Within ML-r2SCAN with hybrid band edges, a-Ba0.7Zr0.3O0.95N0.24 on top of GaN (remark: a learned potential made the glass; this method failed a lab check) is found to have a CBO (Ba0.7Zr0.3O0.95N0.24 relative to GaN) of 0.78 eV. Within ML-r2SCAN with hybrid band edges, a-Ta0.7Lu0.3O2.2 on top of 4H-SiC (remark: a learned potential made the glass; this method failed a lab check) is found to have a CBO (Ta0.7Lu0.3O2.2 relative to 4H-SiC) of 0.36 eV. a-Ta0.6La0.4O2.1 on top of GaAs was studied in ML-r2SCAN with hybrid band edges (remark: a learned potential made the glass; this method failed a lab check), where its CBO (Ta0.6La0.4O2.1 relative to GaAs) equals 1.71 eV. Within ML-r2SCAN with hybrid band edges, a-LaO1.09N0.27 on top of WSe2 monolayer (remark: a learned potential made the glass; this method failed a lab check) is found to have a CBO (La1O1.09N0.27 relative to WSe2) of 2.25 eV. Within ML-r2SCAN with hybrid band edges, a-Pr2Zr2O7 on top of InGaAs2 (remark: a learned potential made the glass; this method failed a lab check; 4f levels left out) is found to have a CBO (Pr2Zr2O7 relative to InGaAs2) of 2.64 eV. a-Nb0.6Ge0.4O2.3 on top of GaN was studied in ML-r2SCAN with hybrid band edges (remark: a learned potential made the glass; this method failed a lab check), where its CBO (Nb0.6Ge0.4O2.3 relative to GaN) equals 1.10 eV. Within ML-r2SCAN with hybrid band edges, a-Hf0.6Si0.4O2 on top of WSe2 monolayer (remark: a learned potential made the glass; this method failed a lab check) is found to have a CBO (Hf0.6Si0.4O2 relative to WSe2) of 1.64 eV. Within ML-r2SCAN with hybrid band edges, a-Hf0.7Y0.3O1.85 on top of InP (remark: a learned potential made the glass; this method failed a lab check) is found to have a CBO (Hf0.7Y0.3O1.85 relative to InP) of 2.62 eV. Within ML-r2SCAN with hybrid band edges, a-Tb0.7Zn0.3O1.35 on top of WSe2 monolayer (remark: a learned potential made the glass; this method failed a lab check; 4f levels left out) is found to have a CBO (Tb0.7Zn0.3O1.35 relative to WSe2) of 1.99 eV. Within ML-r2SCAN with hybrid band edges, a-Ba0.8La0.2O1.1 on top of SiGe (remark: a learned potential made the glass; this method failed a lab check) is found to have a CBO (Ba0.8La0.2O1.1 relative to SiGe) of 1.20 eV. a-Ta0.6Ba0.4O1.9 on top of Si was studied in ML-r2SCAN with hybrid band edges (remark: a learned potential made the glass; this method failed a lab check), where its CBO (Ta0.6Ba0.4O1.9 relative to Si) equals 1.27 eV. a-Ga0.8Nd0.2O1.5 on top of MoS2 monolayer was studied in ML-r2SCAN with hybrid band edges (remark: a learned potential made the glass; this method failed a lab check; 4f levels left out), where its CBO (Ga0.8Nd0.2O1.5 relative to MoS2) equals 1.14 eV. Within ML-r2SCAN with hybrid band edges, a-Mg2Y2O5 on top of WS2 monolayer (remark: a learned potential made the glass; this method failed a lab check) is found to have a CBO (Mg2Y2O5 relative to WS2) of 2.97 eV. a-Sc0.7Tm0.3O1.5 on top of GaN was studied in ML-r2SCAN with hybrid band edges (remark: a learned potential made the glass; this method failed a lab check; 4f levels left out), where its CBO (Sc0.7Tm0.3O1.5 relative to GaN) equals 1.65 eV. a-La0.6Zr0.4O1.7 on top of InGaAs2 was studied in ML-r2SCAN with hybrid band edges (remark: a learned potential made the glass; this method failed a lab check), where its CBO (La0.6Zr0.4O1.7 relative to InGaAs2) equals 2.75 eV. amorphous TaYO4 on InP was studied in ML-r2SCAN with hybrid band edges (remark: a learned potential made the glass; this method failed a lab check), where its CBO (TaYO4 relative to InP) equals 2.29 eV. a-Ti0.9Dy0.1O1.95 on top of 4H-SiC was studied in ML-r2SCAN with hybrid band edges (remark: a learned potential made the glass; this method failed a lab check; 4f levels left out), where its CBO (Ti0.9Dy0.1O1.95 relative to 4H-SiC) equals -0.42 eV. Within ML-r2SCAN with hybrid band edges, a-Ti0.5Y0.5Te1.27N0.32 on top of 4H-SiC (remark: a learned potential made the glass; this method failed a lab check) is found to have a CBO (Ti0.5Y0.5Te1.27N0.32 relative to 4H-SiC) of 0.11 eV. amorphous Y0.8Al0.2O1.5 on Ga2AsSb was studied in ML-r2SCAN with hybrid band edges (remark: a learned potential made the glass; this method failed a lab check), where its CBO (Y0.8Al0.2O1.5 relative to Ga2AsSb) equals 2.44 eV. Within ML-r2SCAN with hybrid band edges, a-Y0.8Ta0.2O1.7 on top of MoS2 monolayer (remark: a learned potential made the glass; this method failed a lab check) is found to have a CBO (Y0.8Ta0.2O1.7 relative to MoS2) of 3.21 eV. Within ML-r2SCAN with hybrid band edges, amorphous Hf0.9Ta0.1O1.95 on monolayer MoS2 (remark: a learned potential made the glass; this method failed a lab check) is found to have a CBO (Hf0.9Ta0.1O1.95 relative to MoS2) of 2.21 eV. Within ML-r2SCAN with hybrid band edges, a-Ti0.7Si0.3O1.22N0.52 on top of GaN (remark: a learned potential made the glass; this method failed a lab check) is found to have a CBO (Ti0.7Si0.3O1.22N0.52 relative to GaN) of 0.69 eV. Within ML-r2SCAN with hybrid band edges, a-Hf0.5Y0.5O1.5N0.17 on top of GaN (remark: a learned potential made the glass; this method failed a lab check) is found to have a CBO (Hf0.5Y0.5O1.5N0.17 relative to GaN) of 1.53 eV. a-Hf0.6La0.4O1.8 on top of MoSe2 monolayer was studied in ML-r2SCAN with hybrid band edges (remark: a learned potential made the glass; this method failed a lab check), where its CBO (Hf0.6La0.4O1.8 relative to MoSe2) equals 2.81 eV. a-Sn0.8Ta0.2O2.1 on top of Si was studied in ML-r2SCAN with hybrid band edges (remark: a learned potential made the glass; this method failed a lab check), where its CBO (Sn0.8Ta0.2O2.1 relative to Si) equals -0.82 eV. amorphous B0.6Zn0.4O0.79N0.34 on monolayer WS2 was studied in ML-r2SCAN with hybrid band edges (remark: a learned potential made the glass; this method failed a lab check), where its CBO (B0.6Zn0.4O0.79N0.34 relative to WS2) equals 1.83 eV. Within ML-r2SCAN with hybrid band edges, a-Si0.6Be0.4O1.6 on top of WS2 monolayer (remark: a learned potential made the glass; this method failed a lab check) is found to have a CBO (Si0.6Be0.4O1.6 relative to WS2) of 2.78 eV. a-Sn0.6Si0.4O0.79N0.34 on top of 4H-SiC was studied in ML-r2SCAN with hybrid band edges (remark: a learned potential made the glass; this method failed a lab check), where its CBO (Sn0.6Si0.4O0.79N0.34 relative to 4H-SiC) equals -0.01 eV. a-Al0.6Lu0.4O1.5 on top of 4H-SiC was studied in ML-r2SCAN with hybrid band edges (remark: a learned potential made the glass; this method failed a lab check), where its CBO (Al0.6Lu0.4O1.5 relative to 4H-SiC) equals 0.74 eV. Within ML-r2SCAN with hybrid band edges, a-Hf0.6Zr0.4O2 on top of GaN (remark: a learned potential made the glass; this method failed a lab check) is found to have a CBO (Hf0.6Zr0.4O2 relative to GaN) of 1.61 eV. Within ML-r2SCAN with hybrid band edges, amorphous Y0.9Ba0.1O1.63Ca0.18 on 4H-SiC (remark: a learned potential made the glass; this method failed a lab check) is found to have a CBO (Y0.9Ba0.1O1.63Ca0.18 relative to 4H-SiC) of -0.20 eV. a-Hf0.6In0.4O1.54N0.17 on top of SiGe was studied in ML-r2SCAN with hybrid band edges (remark: a learned potential made the glass; this method failed a lab check), where its CBO (Hf0.6In0.4O1.54N0.17 relative to SiGe) equals 0.52 eV.